# Neural-network predictions

Calculations on the (10-10) surface of Ba3Bi8Pd4Au6 [P-62c] with ML-RPBE yield a DFT-RPBE adsorption energy E_ads of O of 0.72 eV.
With ML-RPBE, we obtain for a (106)-oriented surface of intermetallic Cu8Pd4PtAu2 [Amm2] a DFT-RPBE adsorption energy E_ads of H of -0.32 eV.
Calculations on a (10-14)-oriented surface of La4CdS3 (lanthanum cadmium sulfide) [R-3m] with ML-RPBE yield a DFT-RPBE adsorption energy E_ads of H of -0.41 eV.
Calculations on a (112)-oriented surface of LaNiC3 (lanthanum nickel carbide) [I4mm] with ML-r²SCAN yield an adsorption energy of H2O calculated with the r²SCAN functional of -0.86 eV.
With an ML model of the study of adsorption in HSE06 (starting from r2SCAN's structures), we obtain for a (0001)-oriented surface of intermetallic MgTi3Ni4 [R-3m] a hydrogen adsorption energy calculated with the HSE06 hybrid functional of -0.54 eV.
With ML-RPBE, we obtain for a (112)-oriented surface of ordered Cd0.5Zn0.5S [P-4m2] a DFT-RPBE adsorption energy E_ads of H of 1.43 eV.
Calculations on a (201)-oriented surface of intermetallic CoNiZn2 [P4/mmm] with ML-r²SCAN yield a r2SCAN-calculated hydrogen adsorption energy ΔE_H of -0.69 eV.
With ML-RPBE, we obtain for a (110)-oriented surface of intermetallic YNiAuIn [F-43m] a DFT-RPBE adsorption energy E_ads of H of -0.43 eV.
With an ML model of the study of adsorption in HSE06+D4 (starting from r2SCAN's structures), we obtain for a (110)-oriented surface of HfPtC2 (hafnium platinum carbide) [P4/mmm] an energy of adsorption of sulfur from D4-corrected HSE06 of -1.52 eV.
With ML-r²SCAN, we obtain for a (0001)-oriented surface of Sc2Ti8Fe6Ag3Te12P13 [P-3m1] a r2SCAN-calculated hydrogen adsorption energy ΔE_H of 0.20 eV.
Calculations on a (101)-oriented surface of Rb2NaAsSe4 [I-42m] with an ML model of the study of adsorption in HSE06 (starting from r2SCAN's structures) yield an oxygen adsorption energy calculated with the HSE06 hybrid functional of 1.81 eV.
With an ML model of the study of adsorption in HSE06 (starting from r2SCAN+rVV10's structures), we obtain for the (001) surface of In2BiO [P4/nmm] an oxygen adsorption energy calculated with the HSE06 hybrid functional of 1.34 eV.
With an ML model of the study of adsorption in HSE06+D4 (starting from r2SCAN's structures), we obtain for a (210)-oriented surface of wurtz-stannite Cu2MgSiS4 an energy of adsorption of sulfur from D4-corrected HSE06 of 0.65 eV.
With ML-RPBE, we obtain for a (111)-oriented surface of Ce2MgGe2 (cerium magnesium germanide) [P4/mbm] an energy of adsorption of OH (GGA-RPBE) of -1.93 eV.
Calculations on a (20-1)-oriented surface of CoRh2Te6 (cobalt rhodium telluride) [C2/m] with ML-r²SCAN yield an adsorption energy of CH3 calculated with the r²SCAN functional of 0.67 eV.
With ML-RPBE, we obtain for a (010)-oriented surface of Fe3TcSb8 (iron technetium antimonide) [Imm2] a DFT-RPBE adsorption energy E_ads of H of -0.10 eV.
Calculations on the (100) surface of CdIn2Se4 [I-4] with an ML model of the study of adsorption in HSE06+D4 (starting from r2SCAN+rVV10's structures) yield an energy of adsorption of hydrogen from D4-corrected HSE06 of 0.37 eV.
With an ML model of the study of adsorption in HSE06+D4 (starting from r2SCAN's structures), we obtain for a (110)-oriented surface of ordered Si0.5Ge0.5As [I4_1cd] an energy of adsorption of oxygen from D4-corrected HSE06 of -0.10 eV.
Calculations on a (110)-oriented surface of intermetallic Pd2HfRu [Fm-3m] with an ML model of the study of adsorption in HSE06 (starting from r2SCAN's structures) yield a hydrogen adsorption energy calculated with the HSE06 hybrid functional of -0.96 eV.
Calculations on a (120)-oriented surface of PuRhB4 (plutonium rhodium boride) [Pbam] with an ML model of the study of adsorption in HSE06 (starting from r2SCAN's structures) yield a nitrogen adsorption energy calculated with the HSE06 hybrid functional of -1.35 eV.
With ML-RPBE, we obtain for a (0001)-oriented surface of Tb2Ni2Cl (terbium nickel chloride) [P6_3/mmc] a DFT-RPBE adsorption energy E_ads of H of -0.54 eV.
Calculations on a (110)-oriented surface of intermetallic Y2Cu2Zn [Immm] with ML-RPBE yield a DFT-RPBE adsorption energy E_ads of N of -1.41 eV.
Calculations on a (110)-oriented surface of Zr5Se4 (zirconium selenide) [I4/m] with an ML model of the study of adsorption in HSE06 (starting from r2SCAN's structures) yield an oxygen adsorption energy calculated with the HSE06 hybrid functional of -1.70 eV.
Calculations on a (113)-oriented surface of ZrNi5Sb (zirconium nickel antimonide) [P4/mmm] with ML-r²SCAN yield a r2SCAN-calculated hydrogen adsorption energy ΔE_H of -0.96 eV.